# A fitted model's guesses for real and hypothetical materials (not first-principles results)

With ML-r2SCAN+rVV10 with HSE06 band edges, we obtain for monoclinic Ba<sub>3</sub>As<sub>14</sub>(010) covered by cubic CsPbBr<sub>3</sub>(110) a ΔE<sub>v</sub> (CsPbBr<sub>3</sub> relative to Ba<sub>3</sub>As<sub>14</sub>) of 0.16 eV.